Neither calculated nor measured, every value below is a machine-learned model's estimate of what the named method would find. Some random noise has been added.

The ML-estimated r2SCAN+rVV10 relaxed work of separation (impurity left on the energetically preferred surface) for gallium(010) on thorium dioxide (110) (fluorite type) with a sheet density of 2.7e14 F atoms per cm² trapped beneath the film (remark: this method failed a lab check: a work of adhesion's change between two substrates) is 1.2 J/m².
In this work, the relaxed work of separation (cost per unit area of detaching the film, with the impurity on the more favourable face) for the copper(111)/tantalum disilicide (0001) (C40 type) interface after the addition of 3.8e14 C atoms per square centimetre (remark: not checked against measurements) at the ML-estimated r²SCAN level is 2.7 J/m².
What does ML-estimated r²SCAN give for the interfacial work of separation (both surfaces relaxed, impurity retained by the one that binds it more strongly) of titanium nitride (001) on tantalum nitride (001) (rock salt structure) with 3.9e14 B atoms per square centimetre where the two meet (remark: not checked against measurements)? 1.83 J/m².
Within the ML-estimated r²SCAN approximation, the relaxed work of separation (impurity left on the energetically preferred surface) for a layer of niobium(110) on a substrate of tantalum hemicarbide (0001) (anti-CdI2 type) with 4.2e14 atoms/cm² of Cl sandwiched between them (remark: not checked against measurements) takes the value 1.70 J/m².
Turning to the iridium(001)-on-lanthanum aluminate (11-20) (rhombohedral perovskite type) interface carrying 13.2 atoms of S per square nanometre (remark: not checked against measurements), the ML-estimated r²SCAN separation energy per unit area (after relaxation, impurity kept on the side that minimizes the energy) amounts to 0.4 J/m².
For a system consisting of an interface holding 1.2e15 atoms/cm² of Cr between titanium nitride (001) and hafnium carbide (001) (rock salt type) (remark: not checked against measurements), the ML-estimated r²SCAN relaxed separation work is 2.6 J/m².
Based on ML-estimated r2SCAN+rVV10, the relaxed separation work for the antimony(0001)/scandium oxide (110) (bixbyite type) stack with P at a dose of 1.0e15 cm^-2 between the layers (remark: this method failed a lab check: a work of adhesion's change between two substrates) is estimated at 0.36 J/m².
The relaxed work of separation (cost per unit area of detaching the film, with the impurity on the more favourable face) for lanthanum phosphate (010) (monazite type) coated with rhodium(001), with 7.0e14 atoms/cm² of H at the boundary (remark: this method failed a lab check: a work of adhesion's change between two substrates), according to ML-estimated r2SCAN+rVV10, is 0.7 J/m².
With ML-estimated r²SCAN, the relaxed separation work (lower of the values for leaving the impurity on the film or on the substrate) for the silver(111)-on-palladium silicide (11-21) (Fe2P type) interface carrying Si impurities at 6.6e14 cm⁻² (remark: not checked against measurements) is about 1.4 J/m².
